Surrogate-model predictions for materials that may not exist:

ML-r2SCAN+rVV10 run on C3H6TaN9O (P21/c) finished: estimated direct band gap with SOC = 2.54 eV
ML-r2SCAN+rVV10 run on non-crystalline Ti0.44Zr0.35Ta0.21O2.105 (remark: a learned potential made the glass) finished: mean nearest-neighbour bond distance = 2.021 Å